Machine-learning estimates, not calculations

Formula  Theory  Work of separation W_sep [J/m^2]
cubic ZrRu (110)/rhombohedral Y₂C (0001)  ML-predicted r2SCAN+rVV10  2.8